# Predictions of a model fitted to DFT for materials that may not exist (not calculations)

Ge1 O1 S1 in No. 24, Va_Ge defect by ML-r2SCAN with HSE06 band edges (remark: further charges may be stable) -> transition level above valence band (0/-1) 2.37 eV
Ba1 Cl1 O2 Sb1 in No. 63, As_Sb defect by ML-r2SCAN with HSE06 band edges (remark: further charges may be stable) -> transition level above valence band (0/-1) 3.38 eV
Ge1 Mg2 O4 in No. 62, Sb_Ge defect by ML-DD-RSH-CAM (remark: further charges may be stable) -> transition level above valence band (0/-1) 6.14 eV
Li1 Se2 Y1 in No. 113, Sc_Y defect by ML-r2SCAN+rVV10 with HSE06 band edges (remark: further charges may be stable) -> transition level above valence band (0/-1) 2.61 eV
Be1 Rb2 Se4 Si1 in No. 121, Va_Rb defect by ML-DD-RSH-CAM (remark: further charges may be stable) -> transition level above valence band (0/-1) 0.72 eV
GaAl2Sb3 in Cc, Mg on Al's site by ML-HSE06 (remark: further charges may be stable) -> transition level above valence band (0/-1) 0.01 eV
Sc2 Se3 in No. 12, Co_Sc defect by ML-DD-RSH-CAM (remark: further charges may be stable) -> transition level above valence band (0/-1) 0.27 eV
Ag1 Cd2 In1 Se4 in No. 121, Mg_In defect by ML-HSE06 (remark: further charges may be stable) -> transition level above valence band (0/-1) 0.04 eV
BiSc(BO3)2 in R-3, N on O's site by ML-HSE06 (remark: further charges may be stable) -> transition level above valence band (0/-1) 1.52 eV
MgIn2SnAs4 in I-42m, C on As's site by ML-DD-RSH-CAM (remark: further charges may be stable) -> transition level above valence band (0/-1) 0.02 eV
Ga2 Te3 in No. 9, Te_Ga defect by ML-HSE06 (remark: further charges may be stable) -> transition level above valence band (0/-1) 0.45 eV
PbSe in Fm-3m, C on Se's site by ML-r2SCAN+rVV10 with HSE06 band edges (remark: further charges may be stable) -> transition level above valence band (0/-1) 0.20 eV
C₁₆H₁₃N₃O₅ in No. 4, P_C defect by ML-r2SCAN with HSE06 band edges (remark: further charges may be stable) -> transition level above valence band (0/-1) 2.07 eV
La2 O9 Si1 Ti2 in No. 12, Mg_La defect by ML-HSE06 (remark: further charges may be stable) -> transition level above valence band (0/-1) 0.80 eV
Al2 O5 Pd2 in No. 84, Cl_O defect by ML-HSE06 (remark: further charges may be stable) -> transition level above valence band (0/-1) 2.54 eV
HfTiO4 in P-1, Pd on Hf's site by ML-HSE06 (remark: further charges may be stable) -> transition level above valence band (0/-1) 1.95 eV
MgGa2O4 in P4122, N on O's site by ML-HSE06 (remark: further charges may be stable) -> transition level above valence band (0/-1) 2.43 eV
Mo3 O12 Y2 in No. 32, Hᵢ defect by ML-DD-RSH-CAM (remark: further charges may be stable) -> transition level above valence band (0/-1) 6.50 eV
Ge2 Li3 N9 Si4 in No. 2, Ge_Li defect by ML-r2SCAN with HSE06 band edges (remark: further charges may be stable) -> transition level above valence band (0/-1) 3.94 eV
O6 Sc1 Y3 in No. 36, Cl_O defect by ML-HSE06 (remark: further charges may be stable) -> transition level above valence band (0/-1) 5.05 eV
SmCdPO in R-3m, Li on Cd's site by ML-r2SCAN with HSE06 band edges (remark: further charges may be stable; 4f levels left out) -> transition level above valence band (0/-1) 0.01 eV
Ge1 Se2 in No. 43, vanadium dopant on a Ge site by ML-HSE06 (remark: further charges may be stable) -> transition level above valence band (0/-1) 1.31 eV
Ag4 Bi4 Ca4 Se9 Te3 in No. 11, Bi_Ca defect by ML-HSE06 (remark: further charges may be stable) -> transition level above valence band (0/-1) 0.90 eV
S2 Si1 in No. 122, Al_Si defect by ML-DD-RSH-CAM (remark: further charges may be stable) -> transition level above valence band (0/-1) 1.05 eV